Formula, Functional, Remark, Electron tunneling barrier [eV]
a-Al0.7Ga0.3O1.29N0.14 in contact with Ga2AsP, ML-r2SCAN with hybrid band edges, a learned potential made the glass; this method failed a lab check, 0.81
a-CaO in contact with Ge7Sn, ML-r2SCAN with hybrid band edges, a learned potential made the glass; this method failed a lab check, 2.43
amorphous Sc0.7Al0.3O0.91N0.39 on GaAs, ML-r2SCAN with hybrid band edges, a learned potential made the glass; this method failed a lab check, 1.63
a-Ti0.9Zr0.1O2 in contact with single-layer MoS2, ML-r2SCAN with hybrid band edges, a learned potential made the glass; this method failed a lab check, 0.48
a-Nd0.6Zr0.4O1.7 in contact with GaN, ML-r2SCAN with hybrid band edges, a learned potential made the glass; this method failed a lab check; 4f levels left out, 1.56
a-Zn0.6Y0.4O1.2 in contact with Si, ML-r2SCAN with hybrid band edges, a learned potential made the glass; this method failed a lab check, 0.21
a-Tb0.6In0.4O1.5 in contact with 4H-SiC, ML-r2SCAN with hybrid band edges, a learned potential made the glass; this method failed a lab check; 4f levels left out, -1.23
a-Y0.8Ba0.2O1.4 in contact with 4H-SiC, ML-r2SCAN with hybrid band edges, a learned potential made the glass; this method failed a lab check, -0.20
amorphous Al0.5Zr0.5O1.5N0.17 on monolayer MoS2, ML-r2SCAN with hybrid band edges, a learned potential made the glass; this method failed a lab check, 1.94
amorphous Zr0.6Hf0.4O2 on SiGe, ML-r2SCAN with hybrid band edges, a learned potential made the glass; this method failed a lab check, 1.66
a-Sr0.6Ca0.4O in contact with 4H-SiC, ML-r2SCAN with hybrid band edges, a learned potential made the glass; this method failed a lab check, -0.68
a-Ca0.7Nb0.3O1.45 in contact with GaN, ML-r2SCAN with hybrid band edges, a learned potential made the glass; this method failed a lab check, 1.42
a-Hf0.8Ti0.2O1.71N0.19 in contact with 4H-SiC, ML-r2SCAN with hybrid band edges, a learned potential made the glass; this method failed a lab check, 0.15
a-Nb0.9Zr0.1O2.45 in contact with GaN, ML-r2SCAN with hybrid band edges, a learned potential made the glass; this method failed a lab check, 0.80
amorphous Sc0.8Er0.2O1.5 on monolayer MoS2, ML-r2SCAN with hybrid band edges, a learned potential made the glass; this method failed a lab check; 4f levels left out, 3.01
a-Hf0.8Ti0.2O2 in contact with GaN, ML-r2SCAN with hybrid band edges, a learned potential made the glass; this method failed a lab check, 1.38
a-In0.7Ge0.3O1.65 in contact with GaN, ML-r2SCAN with hybrid band edges, a learned potential made the glass; this method failed a lab check, -1.05
amorphous Hf0.6Sn0.4O2 on monolayer MoTe2, ML-r2SCAN with hybrid band edges, a learned potential made the glass; this method failed a lab check, 0.21
amorphous Ca0.6Ta0.4O1.6 on GaN, ML-r2SCAN with hybrid band edges, a learned potential made the glass; this method failed a lab check, 1.80
a-Al0.8Ga0.2O1.5 in contact with GaN, ML-r2SCAN with hybrid band edges, a learned potential made the glass; this method failed a lab check, 1.98
a-Hf0.9Lu0.1O1.95 in contact with 4H-SiC, ML-r2SCAN with hybrid band edges, a learned potential made the glass; this method failed a lab check, 0.83
amorphous Y2O3 on GaN, ML-r2SCAN with hybrid band edges, a learned potential made the glass; this method failed a lab check, 1.30
a-Ti0.7Lu0.3O1.85 in contact with GaN, ML-r2SCAN with hybrid band edges, a learned potential made the glass; this method failed a lab check, 0.79
amorphous Al0.8Hf0.2O1.6 on 3C-SiC, ML-r2SCAN with hybrid band edges, a learned potential made the glass; this method failed a lab check, 2.54